Rough figures, taken from calculations and perturbed at random.

Our approximate r2SCAN+rVV10 estimate of the work of separation for 4H SiC(11-20) on Cmcm MgTi2O5(110) is about 2.1 J/m2.
Going by approximate r2SCAN+rVV10, the work of separation for cubic CdF2(110) covered by C49 HfGe2(010) (remark: this method failed a lab check: work of separation) should be 1.60 J/m2.
For reference, the approximate r2SCAN+rVV10 work of separation for Os(0001) on top of TaN-terminated Ta2N(11−21) is 5.5 J/m2.
Q: What is the approximate r2SCAN+rVV10 work of separation for cubic SrPd2(100) covered by orthorhombic ZrSi(010)? A: about 2.27 J/m2.
The work of separation for rhombohedral RbSmS2(10-14) covered by hexagonal NbSe2(0001) (remark: this method failed a lab check: work of separation), according to approximate r2SCAN+rVV10, is about 0.86 J/m2.
As for Sr(111) on top of Ta3N5(110) (remark: this method failed its lab check), the work of separation with approximate r2SCAN+rVV10 comes out at 1.6 J/m2.
As for cubic GaP(100) covered by tetragonal LaCuOSe(102), the work of separation with approximate r2SCAN+rVV10 comes out at about 0.59 J/m2.
In the approximate r2SCAN+rVV10 description of Na(110) on top of B-terminated MoB2(0001), the work of separation is about 2.1 J/m2.
For the work of separation for M-GdNbO4(010) covered by rhombohedral Sb(0001) (remark: this method failed a lab check: work of separation), the approximate r2SCAN+rVV10 value is 0.21 J/m2.
As for tetragonal InGaSb2(001) [zincblende (100)] covered by cubic Ge(100), the work of separation with approximate r2SCAN+rVV10 comes out at 1.3 J/m2.
[approximate r2SCAN+rVV10] The work of separation for ferroelectric orthorhombic HfO2(100) covered by cubic LaNi2(100) (remark: this method failed a lab check: work of separation) is about 1.76 J/m2.
If you need the work of separation for tetragonal InGaAs2(001) [zincblende (100)] covered by monoclinic Ga2O3(100), approximate r2SCAN+rVV10 gives about 0.81 J/m2.
